Output of a DFT surrogate for real and hypothetical materials (not calculations).

Crystal & Functional & Remark & Work of separation [J/m²] \\
\hline
Y2GeI2 bilayer & ML-r2SCAN+rVV10 & this method failed a lab check & 0.218 \\
PGeTe bilayer & ML-r2SCAN+rVV10 & this method failed a lab check & 0.298 \\
SiGe2S6 bilayer & ML-r2SCAN+rVV10 & this method failed a lab check & 0.259 \\
bilayer FePS3 & ML-r2SCAN+rVV10 & this method failed a lab check & 0.269 \\
AlSb2S4Cl bilayer & ML-r2SCAN+rVV10 & this method failed a lab check & 0.348 \\
CrAgP2Se6 bilayer & ML-r2SCAN+rVV10 & this method failed a lab check & 0.262 \\
bilayer YTe3 & ML-r2SCAN+rVV10 & this method failed a lab check & 0.380 \\
CrAgAs2S6 bilayer & ML-r2SCAN+rVV10 & this method failed a lab check & 0.281 \\
bilayer FeAg2S4 & ML-r2SCAN+rVV10 & this method failed a lab check & 0.385 \\
CoOBr bilayer & ML-r2SCAN+rVV10 & this method failed a lab check & 0.256 \\
NiIrS4 bilayer & ML-r2SCAN+rVV10 & this method failed a lab check & 0.650 \\
TaV2Se2 bilayer & ML-r2SCAN+rVV10 & this method failed a lab check & 0.408 \\
LuOI bilayer & ML-r2SCAN+rVV10 & this method failed a lab check & 0.265 \\
Fe2Te5 bilayer & ML-r2SCAN+rVV10 & this method failed a lab check & 0.424 \\
GeCl2 bilayer & ML-r2SCAN+rVV10 & this method failed a lab check & 0.208 \\
VTe2 bilayer & ML-r2SCAN+rVV10 & this method failed a lab check & 0.361 \\
PtTe bilayer & ML-r2SCAN+rVV10 & this method failed a lab check & 0.712 \\
AgS bilayer & ML-r2SCAN+rVV10 & this method failed a lab check & 0.379 \\
Ca(OH)2 bilayer & ML-r2SCAN+rVV10 & this method failed a lab check & 0.461 \\
MgFe2Te4 bilayer & ML-r2SCAN+rVV10 & this method failed a lab check & 0.311 \\
NiPSi3 bilayer & ML-r2SCAN+rVV10 & this method failed a lab check & 0.397 \\
Ta2Pd3Te5 bilayer & ML-r2SCAN+rVV10 & this method failed a lab check & 0.355 \\
TaTe4I bilayer & ML-r2SCAN+rVV10 & this method failed a lab check & 0.289 \\
Na2Hf(OH)6 bilayer & ML-r2SCAN+rVV10 & this method failed a lab check & 0.456 \\
TaSi2Te3 bilayer & ML-r2SCAN+rVV10 & this method failed a lab check & 0.342 \\
Li2TeO3 bilayer & ML-r2SCAN+rVV10 & this method failed a lab check & 0.274 \\
NiPS3 bilayer & ML-r2SCAN+rVV10 & this method failed a lab check & 0.276 \\
Mg2Ga2Se5 bilayer & ML-r2SCAN+rVV10 & this method failed a lab check & 0.250 \\
Zr5P2S4 bilayer & ML-r2SCAN+rVV10 & this method failed a lab check & 0.374 \\
TiGeTe bilayer & ML-r2SCAN+rVV10 & this method failed a lab check & 0.462 \\
Ga2Te5 bilayer & ML-r2SCAN+rVV10 & this method failed a lab check & 0.280 \\
Bi3Se4 bilayer & ML-r2SCAN+rVV10 & this method failed a lab check & 0.315 \\